crystal	symmetry	method	elastic constant (C66) [GPa]
Na₃O₅RbW	C2/m	ML-DFT (r2SCAN)	21
MgPdZr₂	P4mm	ML-DFT (r2SCAN)	40
Ba₂GaGeN	P2₁/m	ML-r2SCAN+rVV10	27
La6Mn5Ni9	P4bm	ML-DFT (r2SCAN)	32
Cu₂LaSSe₂	C2/m	ML-DFT (r2SCAN)	24
Ag3GaCo2	Fmm2	ML-DFT (r2SCAN)	41
Ba4In2O	I41/amd	ML-DFT (r2SCAN)	19
I4SbSe3	I4/mmm	ML-r2SCAN+rVV10	7
As₂FeO₈Ti	P2₁/m	ML-r2SCAN+U	36
La7Y7Mg3Sn3	Amm2	ML-DFT (r2SCAN)	33
K2Cu(NO3)4	P21/c	ML-DFT (r2SCAN)	7
Ba₂CaZn₂	P4/mbm	ML-DFT (r2SCAN)	11
Au₅InPd	I4̄m2	ML-DFT (r2SCAN)	34
Ag₄CrSc₅	P4/mmm	ML-DFT (r2SCAN)	48
Mg2SnO4	Pnma	ML-r2SCAN+rVV10	53
MgTaZr	Cmme	ML-DFT (r2SCAN)	38